The following values are all machine-learning estimates of the named functional's results, rather than calculations or measurements. Some random noise has been added.

What does ML-estimated r2SCAN+rVV10 give for the work of separation of a layer of Os (0001) on a substrate of PbF2 (110) with N at 0.87 monolayer coverage sandwiched between them (remark: this method failed a lab check: a work of adhesion's change between two substrates)? 0.6 J/m².
In the case of Si on Ga's site next to Ta on Ga's site in zinc-blende GaP (F-43m), the binding energy (positive if they attract) (between neutral defects) from ML-estimated HSE06 is 0.19 eV.
This section concerns the Fe_i–Fe_i center in quartz-type GeO2, whose binding energy for neutral defects (positive if bound) in ML-estimated HSE06 is about 1.3 eV.
The ML-estimated r²SCAN data give the relaxed work of separation for Sn (100) deposited over Cl at a coverage of 1 ML on Ni2Si (210) (remark: not checked against measurements) as 0.41 J/m².
ML-estimated r²SCAN puts the bulk-to-interface transfer energy (dopant energy at the best interface site minus that in the semiconductor) for one Ti atom in an interstitial position in the interfacial region of Al0.9Mg0.1O1.45/SiGe (100) (remark: an idealized interface; a learned potential made the glass) at -2.0 eV.
Density functional theory with ML-estimated HSE06 puts the total cluster binding energy for the B2NV complex in diamond cubic Si (Fd-3m) (remark: all defects neutral) at 3.6 eV.
In the ML-estimated HSE06 description of a complex of substitutional Sb on the W site and substitutional Ca on the W site (Sb_W–Ca_W) in 2H-tungsten diselenide (P6₃/mmc, No. 194), the E_bind (neutral pair from neutral constituents, positive if bound) is about 0.4 eV.
Result for the Ta (bcc)/Si (110) interface with Te substituting for Si (remark: an idealized interface), ML-estimated r²SCAN level, segregation energy (dopant energy at the best interface site minus that inside the semiconductor): about -1.59 eV.
For Al (111) on Ti-ended TiB2 (0001) with P at a coverage of 0.67 ML where the two meet (remark: this method has passed no lab check, and failed one on pairs that react), the relaxed separation work (lower of the values for leaving the impurity on the film or on the substrate) at the ML-estimated r2SCAN+rVV10 level of theory is about 1.73 J/m².
The segregation energy obtained with ML-estimated r²SCAN for the Sc interstitial in the interfacial region of FeGe/Ge (100) (remark: an idealized interface) is -2.30 eV.
